ML-DFT (r2SCAN) predicts that the strontium cobalt platinum nitride Sr2CoPtN (P4/mmm, tetragonal) has an average interband ε₂ between 800 and 2500 nm of 15.3. ML-r2SCAN+rVV10 predicts that MoH3NH3AlGe2Br6 (R3, rhombohedral) has a crystal density of 3.59 g/cm^3. ML-DFT (r2SCAN) predicts that WO (tungsten monoxide) (P4/nmm, tetragonal) has an average volume per atom of 12.4 A^3/atom. ML-DFT (r2SCAN) gives the Mg-Ag-Sn compound MgAg3Sn2 (Cmcm, orthorhombic) a density of states at the Fermi energy of 0.326 per eV per atom. ML-DFT (r2SCAN) gives RaTiO3 (C2221) an intensity of the strongest IR band of 1364 km/mol. ML-r2SCAN+U predicts that the copper magnesium chromium oxide CuMgCr2O8 (C2/m, monoclinic) has a magnetic moment of 0.004 Bohr magnetons per atom. ML-DFT (r2SCAN) predicts that LaCu2GeP (I4mm) has a L* (CIELAB colour) of 75.1. ML-DFT (r2SCAN) predicts that the Pd-Sc-Zn compound Pd4ScZn5 (P4/mmm, tetragonal) has a reflectance at 650 nm of 68.3 %.